Values estimated by a neural network for real and hypothetical materials:

Compound & Symmetry & Theory & Wavelength at the reflectance minimum [nm] \\
\hline
HfNi6Al & P-6m2 & ML-r2SCAN & 449 \\
ScCuPdZn & F-43m & ML-r2SCAN & 490 \\
V3TiIr2 & P4/mmm & ML-r2SCAN & 452 \\
Al3Zn5 & Cmmm & ML-r2SCAN & 620 \\
PtZn2 & C2/c & ML-r2SCAN & 440 \\
N5ZrMo6 & Immm & ML-r2SCAN & 462 \\
Sr2Ca2Ga2N & I41/amd & ML-r2SCAN & 469 \\
Ba3Au4Al4 & Fdd2 & ML-r2SCAN & 449 \\
YZr3Ag4 & P4/mmm & ML-r2SCAN & 451 \\
La5S7 & C2/m & ML-r2SCAN & 688 \\
PdAsS & P213 & ML-r2SCAN & 565 \\
BaCo2Al9 & P6/mmm & ML-r2SCAN & 446 \\
Pr6MnAlTl3Mo & I4mm & ML-r2SCAN & 567 \\
MgPdMn4As & P4/mmm & ML-r2SCAN & 462 \\
Ta4TlTe6Pd4Se3 & Amm2 & ML-r2SCAN & 514 \\
Ca2Zn3C4 & P63/mmc & ML-r2SCAN & 496 \\